These calculated values have been blurred a little, so none is exact.

The approximate PBE0 data give the binding energy (positive if they attract) (Cl_O(+1) + Li_Ga(-2) → Cl_O–Li_Ga(-1)) for Cl on O's site next to Li on Ga's site in β-Ga2O3 (C2/m) as 2.07 eV.
The approximate r2SCAN value of the binding energy (positive if they attract) (B_Si(-1) + v_Si(-1) → B_Si–v_Si(-2)) for the V_Si–B_Si complex in zinc-blende SiGe (an ordered alloy) (remark: B_Si–v_Si can rearrange into a lower defect; B_Si(-1) can rearrange into a lower defect) is 0.1 eV.
In the approximate HSE06 description of F on S's site next to N on S's site in 2H-MoS2 (P63/mmc), the binding energy (positive if they attract) (Fermi level at the valence band's top) is about 1.1 eV.
Modelling the V_O–N_O complex in β-Ga2O3 (C2/m) with approximate HSE06, one finds that the binding energy (positive if they attract) (N_O(-1) + v_O(0) → N_O–v_O(-1)) is 0.44 eV.
This section concerns the Al_Zn–Al_Zn complex in zinc-blende ZnS, whose binding energy (positive if they attract) (Fermi level at mid-gap) in approximate HSE06 is about -0.51 eV.
The approximate HSE06 number for the binding energy (positive if they attract) (Fermi level at the valence band's top) of the F_N–Al_Ga complex in wurtzite GaN (P6_3mc) is about -0.1 eV.
For the Ta_Zr–Ca_Zr complex in monoclinic ZrO2 (P2_1/c), we find the approximate HSE06 binding energy (positive if they attract) (Fermi level at mid-gap) to be about 0.52 eV.
With approximate r2SCAN, the binding energy (positive if they attract) (N_O(+2) + v_Sc(0) → N_O–v_Sc(+2)) for the V_Sc–N_O complex in cubic Sc2O3 (Ia-3) is about 5.0 eV.
As for the Mg_Si–Hf_Si complex in alpha-quartz SiO2 (P3_221), the binding energy (positive if they attract) (Hf_Si(0) + Mg_Si(-2) → Hf_Si–Mg_Si(-2)) with approximate r2SCAN comes out at -0.13 eV.
The table lists the approximate HSE06 binding energy (positive if they attract) (Cl_C(-1) + P_Si(+1) → Cl_C–P_Si(0)) for the P_Si–Cl_C complex in 4H-SiC as about 1.3 eV.
Using approximate HSE06, we find that the binding energy (positive if they attract) (Fermi level at the valence band's top) for the P_C–P_C complex in diamond (C) is about -2.4 eV.
